Ca3CuSn2 in P4/mmm by ML-r²SCAN → imaginary part of the interband dielectric function at 3 eV 7.74
Cu₉MnTi₂ in P4/mmm, tetragonal by ML-r²SCAN → elastic constant C33 193 GPa
Ni2CuWO6 in P21/c by ML-r²SCAN → bandgap pressure coefficient α_P -10 meV/GPa
Ag₅Br₄Cs₉F₇H₃ in I4/mmm, tetragonal by ML-r2SCAN+rVV10 → vibrational free energy F_vib at T = 1000 K -488 meV/atom